Estimates, from a fitted model

# ML-estimated lattice parameter c [Å]; ML-estimated bulk modulus [GPa]; ML-estimated thermal conductivity [W/m·K]; ML-estimated melting temperature [kelvin]
Al$_{5}$CuMg (P4/mmm, No. 123): 8.56 78 80 932
BaMn0.53Fe1.47As2 (I4/mmm): 14.10 63 2.3 1556
OCuAs2 (P4/nmm): 10.12 48.7 4.7 833
Ca5P3H (P63/mcm): 8.78 52 2.6 1613
Mn$_{5}$Si$_{0.43}$P$_{0.57}$B$_{2}$ (I4/mcm, No. 140): 10.30 167 9 1664
CsBa2Ta3O10 (P4/mmm): 14.80 91 1.7 1893
Ca2Nb3Cu9P7 (P-6): 4.208 124 6.2 1483
C$_{2}$MgO$_{6}$Sr (R$\bar{3}$c, No. 167): 17.17 81 3.1 1332
NiSZr (P6$_{3}$/mmc, No. 194): 8.21 140 7.5 1711
W$_{0.99}$Pd$_{0.01}$S$_{2}$ (R3m, No. 160): 17.75 59 90 1686
C$_{5}$Ca$_{6}$Fe (P6$_{3}$/mcm, No. 193): 9.80 62 3.4 1524